Surrogate-model predictions

compound; space group; system; method; result
alpha-GaN; -; C occupying one N site and Mn at an interstitial site on neighbouring sites; surrogate HSE06; binding energy (positive if they attract) (between neutral defects) 2.67 eV
rutile TiO2; -; lithium interstitial beside aluminum on the titanium site; surrogate HSE06; defect-pair binding energy for Al_Ti(-1) + Li_i(+1) → Al_Ti–Li_i(0) 0.14 eV
InGaZnO4; P2/m; interstitial Fe next to interstitial O, an ordered alloy; ML-HSE06; energy gain upon Fe_i(+1) + O_i(0) → Fe_i–O_i(+1) 0.66 eV
α-aluminium oxide; R-3c, No. 167; defect pair of a H interstitial and a vanadium interstitial; estimated HSE06; binding energy Eb for H(i)′ + vanadium(i)× → (H(i)-vanadium(i))′ (isolated defects minus complex) 1.01 eV
monoclinic HfO2; P21/c; Mo substituting for Hf next to interstitial C; estimated HSE06; binding energy of the -4 complex 0.36 eV
MgO; Fm-3m; O vacancy in the first coordination shell of Zr substituting for Mg; ML-HSE06; pair binding energy at total charge +1 0.6 eV
diamond cubic Si; Fd-3m; substitutional Be on the Si sublattice beside B in place of one Si atom; ML-HSE06; fixed-charge binding energy (q = -3) -1.23 eV
HfZrO4; Pc; Y_Zr substitution beside Se replacing an O atom, an ordered alloy; ML-HSE06; binding energy (positive if they attract) (Se_O(+2) + Y_Zr(-1) → Se_O–Y_Zr(+1)) 0.53 eV
β-trisilicon tetranitride; No. 176; Ge replacing Si neighboring interstitial vanadium; ML-predicted hybrid DFT (HSE06); E_bind (isolated defects minus complex) for neutral pair from neutral constituents 0.95 eV
sinoite (Si2N2O); -; Mg substituting for Si in the first coordination shell of substitutional C on the N site; estimated HSE06; binding energy (positive if they attract) (C_N(+1) + Mg_Si(+1) → C_N–Mg_Si(+2)) 2.33 eV
monoclinic ZrO2; -; Nb on the Zr sublattice as a nearest neighbour of the Cd-on-Zr substitution; ML-predicted HSE06; pair binding energy (Cd_Zr(+1) + Nb_Zr(+1) → Cd_Zr–Nb_Zr(+2)) 0.04 eV
bixbyite In2O3; -; substitutional S on the O site in the first coordination shell of F at an interstitial site; ML-HSE06; binding energy of the -1 complex 0.26 eV
2H-WS2; P63/mmc; nearest-neighbor pair of a Se_S substitution and C in place of one W atom; estimated HSE06; binding energy of the -2 complex 0.11 eV
zinc-blende ZnS; -; Li_Zn-Te_S complex; estimated HSE06; binding energy (positive if they attract) (Fermi level at mid-gap) 0.15 eV
Ge-I; -; Li_i defect in the first coordination shell of an extra O atom between lattice sites; ML-HSE06; binding energy (positive if they attract) (Fermi level at the conduction band's bottom) 0.38 eV
wurtzite BeO; P63mc; Li_Be-Ti_Be complex; ML-estimated HSE06; binding energy (Fermi level at mid-gap) 0.75 eV